Properties predicted by machine learning for materials that may not exist (not first-principles results):

| crystal | functional | dens. [g cm⁻³] |
|---|---|---|
| Mg-Al-Si-O glass (cation ratio Mg:Al:Si = 44:34:22) | an ML model of a learned potential | 2.8 |